Estimates from a network trained on simulations for materials that may not exist

ML-r2SCAN run on Ba3Er2O6 in I4/mmm finished: hole–LO-phonon Fröhlich coupling αh = 5.5
ML-r2SCAN run on Pb5(AsO3)3F in Cm finished: hole–LO-phonon Fröhlich coupling αh = 5.2
ML-r2SCAN run on K2ZnMo2O8 in P-3m1 finished: hole–LO-phonon Fröhlich coupling αh = 8.6
ML-r2SCAN run on TiSi2N4 in P6_3mc finished: hole–LO-phonon Fröhlich coupling αh = 1.35
ML-r2SCAN run on CaIn2Ga2Se6 in Pnn2 finished: hole–LO-phonon Fröhlich coupling αh = 1.80
ML-r²SCAN+rVV10 and r²SCAN run on TlYS2 in Pmm2 finished: hole–LO-phonon Fröhlich coupling αh = 1.54
ML-r2SCAN run on Ag2TiSeO6 in R3 finished: hole–LO-phonon Fröhlich coupling αh = 3.6
ML-r²SCAN+rVV10 and r²SCAN run on TiGeSe4 in Cmc2_1 finished: hole–LO-phonon Fröhlich coupling αh = 0.41
ML-r²SCAN+rVV10 and r²SCAN run on KCu3S2 in P-3m1 finished: hole–LO-phonon Fröhlich coupling αh = 1.30
ML-r2SCAN run on SrScB5O7F6 in P-1 finished: hole–LO-phonon Fröhlich coupling αh = 12.8
ML-r2SCAN run on Na2Ti(OH)6 in P2_1/c finished: hole–LO-phonon Fröhlich coupling αh = 9.8
ML-r2SCAN run on BaYF5 in P4/mmm finished: hole–LO-phonon Fröhlich coupling αh = 11.5
ML-r2SCAN run on NaPrO2 in I4_1/amd finished: hole–LO-phonon Fröhlich coupling αh = 5.0
ML-r²SCAN+rVV10 and r²SCAN run on Mg4Te3Se in Pmm2 finished: hole–LO-phonon Fröhlich coupling αh = 1.18
ML-r2SCAN run on cesium calcium phosphate in P2_1 finished: hole–LO-phonon Fröhlich coupling αh = 15.9
ML-r2SCAN run on InGeP3 in Pnma finished: hole–LO-phonon Fröhlich coupling αh = 0.276
ML-r2SCAN run on Sr2ScO3Cl in P4/nmm finished: hole–LO-phonon Fröhlich coupling αh = 6.2
ML-r2SCAN run on CaIr(BO3)2 in R-3 finished: hole–LO-phonon Fröhlich coupling αh = 3.3
ML-r2SCAN run on calcium selenate in P3_121 finished: hole–LO-phonon Fröhlich coupling αh = 11.0
ML-r2SCAN run on In2Sn2O7 in Fd-3m finished: hole–LO-phonon Fröhlich coupling αh = 4.8
ML-r2SCAN run on Sc4Al2Te3Se6 in P2_1/c finished: hole–LO-phonon Fröhlich coupling αh = 1.05
ML-r2SCAN run on BaDy2Al2Cd2In2O12 in I4/mmm finished: hole–LO-phonon Fröhlich coupling αh = 4.1
ML-r2SCAN run on KH in Fm-3m finished: hole–LO-phonon Fröhlich coupling αh = 4.5
ML-r2SCAN run on LaPrSc2O6 in R-3 finished: hole–LO-phonon Fröhlich coupling αh = 3.8